Surrogate-model predictions

At the ML-predicted HSE06 level, the Y_Ga–Ga_As pair in GaAs shows a pair binding energy ((Ga_As–Y_Ga)⁰ from Ga_As⁰ + Y_Ga⁰, energy cost of separating the pair) of 0.33 eV.

At the surrogate HSE06 level, the Y_Al–In_Al pair in AlN shows a pair binding energy (neutral defects, energy cost of separating the pair) of -0.09 eV.

At the estimated HSE06 level, Ga on Zn's site next to interstitial N in zinc-blende ZnS (F-43m) shows a pair binding energy ((Ga_Zn–Nᵢ)⁺² from Ga_Zn⁺¹ + Nᵢ⁺¹, energy cost of separating the pair) of -0.31 eV.

According to estimated HSE06, the Crᵢ–Na_B pair in hexagonal BN has a pair binding energy ((Na_B–Crᵢ)⁻² from Na_B⁻² + Crᵢ⁰, energy cost of separating the pair) of 2.02 eV.

According to ML-predicted HSE06, the P_O–Be_Al pair in θ-Al₂O₃ (C2/m, No. 12) (remark: shallow levels aren't counted) has a (+5/+6) charge transition level above the VBM of 0.06 eV.

According to estimated HSE06, C on Hf's site next to interstitial Li in monoclinic HfO2 (P21/c) has a pair binding energy ((C_Hf–Liᵢ)⁻⁵ from C_Hf⁻⁴ + Liᵢ⁻¹, energy cost of separating the pair) of 2.63 eV.

At the ML-predicted HSE06 level, the Beᵢ–P_O pair in tetragonal SrTiO₃ (I4/mcm, No. 140) shows a pair binding energy ((P_O–Beᵢ)⁺⁵ from P_O⁺³ + Beᵢ⁺², energy cost of separating the pair) of -0.06 eV.

According to estimated HSE06, Ge on Zn's site next to S on Te's site in ZnTe (F-43m) has a pair binding energy ((Ge_Zn–S_Te)⁰ from Ge_Zn⁰ + S_Te⁰, energy cost of separating the pair) of 0.41 eV.

At the ML-estimated HSE06 level, Cl on O's site next to interstitial F in bixbyite In2O3 (Ia-3) shows a pair binding energy (E_F = E_v + E_g/2, energy cost of separating the pair) of 0.69 eV.

According to estimated r2SCAN, N migration by the vacancy mechanism in ZrO2 (P42/nmc) (tetragonal, on O's site, paired with a vacancy of O, charge -1) has a migration barrier of 2.32 eV.

At the ML-estimated HSE06 level, Ge on C's site next to a vacancy of C in C (Fd-3m) shows a pair binding energy (neutral defects, energy cost of separating the pair) of 6.32 eV.

At the ML-predicted HSE06 level, the Mg_Zn–Fe_Zn pair in InGaZnO₄ (P2/m, No. 10) (ordered mixed crystal) (remark: shallow levels aren't counted) shows a (0/+1) charge transition level above the VBM of 2.16 eV.

According to ML-predicted r2SCAN, Nb migration by the vacancy mechanism in Si (Fd-3m) (diamond-cubic, on Si's site, paired with a vacancy of Si, charge +2) has a migration barrier of 1.96 eV.

According to surrogate HSE06, the Sc_Ga–Na_Ga pair in GaN (remark: shallow levels aren't counted) has a (-1/0) charge transition level above the VBM of 0.63 eV.

At the ML-estimated HSE06 level, the K_Si–Al_Si pair in zinc blende SiC shows a pair binding energy ((Al_Si–K_Si)⁻³ from Al_Si⁻¹ + K_Si⁻², energy cost of separating the pair) of -0.51 eV.

At the ML-predicted HSE06 level, the Hᵢ–Ti_Si pair in sinoite (Si₂N₂O) (remark: shallow levels aren't counted) shows a (-2/-1) charge transition level above the VBM of 5.69 eV.

According to ML-estimated r2SCAN, Ta migration by the interstitial mechanism in SnO (P4/nmm) (tetragonal, charge 0) has a migration barrier of 1.13 eV.

According to ML-estimated HSE06, the Clᵢ–Mg_Sn pair in rutile SnO₂ has a pair binding energy ((Mg_Sn–Clᵢ)⁺¹ from Mg_Sn⁰ + Clᵢ⁺¹, energy cost of separating the pair) of 1.62 eV.

According to ML-estimated r2SCAN, sulfur hopping between interstitial positions in zircon-type HfSiO₄ (charge state 0) has a migration barrier of 0.52 eV.

At the ML-predicted HSE06 level, the Zr_Si–Li_Si pair in beta-Si₃N₄ (P6₃/m, No. 176) shows a pair binding energy (neutral defects, energy cost of separating the pair) of 0.67 eV.

According to estimated HSE06, the Kᵢ–Beᵢ pair in hexagonal La₂O₃ (P-3m1, No. 164) has a pair binding energy ((Beᵢ–Kᵢ)⁻¹ from Beᵢ⁰ + Kᵢ⁻¹, energy cost of separating the pair) of 0.24 eV.

At the surrogate HSE06 level, Ag on Hf's site next to La on Zr's site in HfZrO4 (Pc) (an ordered alloy) (remark: shallow levels aren't counted) shows a (-2/-1) charge transition level above the VBM of 1.2 eV.

According to surrogate r2SCAN, calcium hopping between interstitial positions in bulk 2H-WS₂ (charge state +2) has a migration barrier of 1.28 eV.

At the estimated HSE06 level, the Nb_Ge–As_O pair in quartz-type GeO₂ (remark: shallow levels aren't counted) shows a (-1/0) charge transition level above the VBM of 5.33 eV.